Estimated by a model fitted to DFT

Task: estimate the ML-estimated HSE06 result for Mnᵢ migration in cuprous oxide (Pn3̄m, No. 224) (cuprite, charge state +3).
Answer: migration barrier 0.51 eV

Q: What does surrogate r2SCAN give for Bi migration by the vacancy mechanism in SiC (F-43m) (3C, on Si's site, paired with a vacancy of Si, charge -2)?
A: The migration barrier is 4.13 eV.

Task: estimate the ML-predicted r2SCAN result for Mo migration by the interstitial mechanism in ZrO2 (P42/nmc) (tetragonal, charge +2).
Answer: migration barrier 1.85 eV

Task: estimate the surrogate r2SCAN result for diffusion of Y-site Fe via Y vacancies in yttrium oxyfluoride (R3̄m, No. 166) (rhombohedral, charge state -3).
Answer: migration barrier 2.89 eV

Q: What does ML-r2SCAN give for Cᵢ migration in germanium dioxide (P4₂/mnm, No. 136) (rutile, charge state 0)?
A: The migration barrier is 1.79 eV.

Task: estimate the estimated HSE06 result for Pd migration by the interstitial mechanism in Y2O3 (Ia-3) (bixbyite, charge +4).
Answer: migration barrier 1.86 eV

Task: estimate the estimated r2SCAN result for Tiᵢ migration in zinc telluride (F4̄3m, No. 216) (zinc-blende, charge state 0).
Answer: migration barrier 1.11 eV

Task: estimate the ML-estimated r2SCAN result for Zr migration by the vacancy mechanism in TiN (Fm-3m) (rock-salt, on N's site, paired with a vacancy of N).
Answer: migration barrier 3.72 eV

Q: What does ML-estimated r2SCAN give for Seᵢ migration in lithium tantalate (R3c, No. 161) (rhombohedral, charge state +2)?
A: The migration barrier is 1.3 eV.

Task: estimate the ML-r2SCAN result for Mn migration by the interstitial mechanism in AlN (P63mc) (wurtzite, charge +1).
Answer: migration barrier 2.64 eV

Task: estimate the surrogate r2SCAN result for Cᵢ migration in indium oxide (Ia3̄, No. 206) (bixbyite, charge state 0).
Answer: migration barrier 2.12 eV

Task: estimate the ML-estimated r2SCAN result for Gaᵢ migration in carbon (Fd3̄m, No. 227) (diamond-cubic, charge state 0).
Answer: migration barrier 2.95 eV

Task: estimate the ML-predicted r2SCAN result for Moᵢ migration in hafnium silicate (I4₁/amd, No. 141) (zircon-type, charge state 0).
Answer: migration barrier 0.83 eV

Q: What does ML-r2SCAN give for Fᵢ migration in strontium titanate (I4/mcm, No. 140) (tetragonal, charge state -1)?
A: The migration barrier is 1.08 eV.

Task: estimate the ML-estimated HSE06 result for Nb migration by the vacancy mechanism in CaF2 (Fm-3m) (fluorite-type, on Ca's site, paired with a vacancy of Ca, charge +1).
Answer: migration barrier 2.94 eV

Q: What does ML-r2SCAN give for Br migration by the interstitial mechanism in SnO2 (P42/mnm) (rutile, charge +3)?
A: The migration barrier is 1.17 eV.

Task: estimate the ML-r2SCAN result for Ptᵢ migration in scandium oxide (Ia3̄, No. 206) (bixbyite, charge state +4).
Answer: migration barrier 2.25 eV

Task: estimate the ML-estimated HSE06 result for Nb migration by the interstitial mechanism in ZnS (F-43m) (zinc-blende, charge +3).
Answer: migration barrier 1.43 eV

Q: What does estimated r2SCAN give for Agᵢ migration in lanthanum oxide (P3̄m1, No. 164) (hexagonal, charge state 0)?
A: The migration barrier is 0.74 eV.

Q: What does ML-r2SCAN give for Cᵢ migration in zirconium silicate (I4₁/amd, No. 141) (zircon-type, charge state +4)?
A: The migration barrier is 1.92 eV.